{"formula": "Ag2MnSbO6", "sg": "No. 139", "xc": "ML-r2SCAN+U", "elastic stiffness C66 [GPa]": 43}